Output of a DFT surrogate for known or invented materials (not first-principles results).

ML-r²SCAN+rVV10 gives Sr2SnSe3 (space group Immm) an effective mass of electrons of 0.225 m0.
ML-r²SCAN+rVV10 predicts that C35H38O5 (space group Pba2) has an effective mass of electrons of 10.8 m0.
ML-r²SCAN+rVV10 gives Tl3BeCl5 (space group I4/mcm) an effective mass of electrons of 0.69 m0.
ML-r²SCAN+rVV10 gives RbYAg2I5F (space group P2_12_12_1) an effective mass of electrons of 1.02 m0.
ML-r²SCAN+U+rVV10 gives MgMn3O7 (space group R-3) an effective mass of electrons of 2.17 m0.
ML-HSE gives Y3PdO7 (space group P-1) an effective mass of electrons of 4.2 m0.
ML-r²SCAN+rVV10 gives V5(RuO3)4(OH)2·4H2O (space group P21/c) an effective mass of electrons of 7.2 m0.
ML-r²SCAN+U gives CdMn2(P2O7)2 (space group P-1) an effective mass of electrons of 3.0 m0.
ML-r²SCAN gives KCdScF6 (space group P4_2nm) an effective mass of electrons of 0.70 m0.
ML-r²SCAN gives Mg2SnSiAs4 (space group I-4) an effective mass of electrons of 0.239 m0.
ML-r²SCAN+rVV10 gives Nb3Br7Cl (space group P3m1) an effective mass of electrons of 6.4 m0.
ML-r²SCAN predicts that K4As2O7 (space group P6_3/mmc) has an effective mass of electrons of 0.54 m0.